trisodium hexahydroaluminate (space group Pna21), H self-interstitial by ML-DD-RSH-CAM (remark: further charges may be stable) → transition level above valence band (0/-1) 3.93 eV
LuGa7N8 (space group P-6m2), neutral Ga vacancy, Ga-rich by ML-r2SCAN → defect formation energy 6.59 eV
Pd2Ga on InAlAs2(110) by ML-r²SCAN with HSE06 band edges (remark: this method failed a lab check) → electron barrier 0.60 eV
VPS4 bilayer by ML-r²SCAN+rVV10 (remark: this method failed a lab check) → work of separation 0.246 J/m²
β-Al1.25Ga0.75O3/β-Al0.75Ga1.25O3 on β-Al0.25Ga1.75O3(001) by an ML model of a dielectric-dependent hybrid+SOC (remark: this method failed a lab check) → hole barrier from the first layer into the second -0.13 eV
K3Rb3Na6PbS8 (space group C2/c) by ML-HSE06 → estimated band gap 1.99 eV
P6/mmm YCu5(10-10) on Fm-3m Ag(100) by ML-r²SCAN+rVV10 (remark: this method failed a lab check) → work of separation 2.49 J/m²
Li2MgGeS4 (space group P2), Al atom occupying a Ge lattice site by ML-HSE06 (remark: further charges may be stable) → transition level above valence band (0/-1) 0.82 eV
platinum (space group Fm-3m), dilute Ti dopant by ML-r2SCAN → heat of solution from its element -4.15 eV
Co6Ge2P(10-11) surface (space group P-62m) by ML-r2SCAN → surface energy 1.71 J/m2
P2TeS6 (space group R3), F atom occupying a S lattice site by ML-r²SCAN+rVV10 with HSE06 band edges (remark: further charges may be stable) → transition level above valence band (+1/0) 1.03 eV
amorphous Si53Al29Hf18 oxynitride with 15% N by ML-r²SCAN+rVV10 (remark: a learned potential made the glass) → formation energy -2.83 eV/atom
Ba9Zr2Bi4Pd9 (space group P4mm) by ML-r2SCAN → shear modulus 17.4 GPa
Ba3MoN4(011) surface (space group C2/c), from the bulk band edges by ML-HSE06 → ionization energy 2.77 eV
La6Y3Fe4Cu4 (space group Pc), neutral Fe vacancy, Fe-rich by ML-r2SCAN → defect formation energy 0.43 eV
Tl(0001) on WB(110) (α-MoB structure) by ML-r²SCAN+rVV10 (remark: this method failed a lab check) → work of separation 1.42 J/m²
C16H11ClO2 (space group P-1) by ML-r²SCAN+rVV10 → estimated band gap 2.54 eV
MgTi4C3N2(11-21) surface (space group P3m1) by ML-r2SCAN → surface energy 1.75 J/m2
InBiS (space group Pbam) by ML-HSE06 → estimated band gap 1.12 eV
ErScNi (space group I41/amd) by ML-r2SCAN → shear modulus 22.3 GPa
cubic ZnTe(110) with a trigonal HfSe2(0001) overlayer, coincidence cell 2 by ML-r²SCAN+rVV10 (remark: this method failed a lab check) → work of separation 0.19 J/m²
Al3Pt in contact with a-ZrO2 by ML-r2SCAN (remark: a learned potential made the glass; this method failed a lab check) → effective work function 3.64 eV
amorphous La91Y9 oxide by ML-r2SCAN (remark: a learned potential made the glass) → static dielectric constant 25.7
C10O6I2 (space group P-1) by ML-r²SCAN+rVV10 → hole mass 2.39 m_e
CaxPb1−xGeO3 (x = 0.5)/AgTaxNb1−xO3 (x = 0.25) heterostructure, strained to NdGaO3 (001) by an ML model of a dielectric-dependent hybrid+SOC (remark: this method failed a lab check) → hole barrier from the first layer into the second 0.13 eV
Sb2SeS2 (space group C2/m) by ML-r²SCAN and r²SCAN+rVV10 → electronic permittivity 10.9
CsNiP3O9 (space group R3) by ML-r²SCAN+U (remark: without LO-TO splitting) → top optical phonon 1278 cm-1
ScTi2B2N2 (space group Pmmm) by ML-r2SCAN → shear modulus 202 GPa
R-3m CuRhO2(10-14) on Pna21 MgSiN2(010) by ML-r²SCAN+rVV10 (remark: this method failed a lab check) → work of separation 2.62 J/m²
LaC2/Si(110) interface by ML-r²SCAN with HSE06 band edges (remark: this method failed a lab check) → electron barrier 0.45 eV
tetragonal NdOCl(001)/cubic AgI(100) junction by ML-r²SCAN+rVV10 with HSE06 band edges (remark: 4f levels left out) → valence offset (film less substrate) -2.02 eV
LaTlO3 (space group Pm-3m) by ML-r2SCAN → mean electron mass 0.29 m_e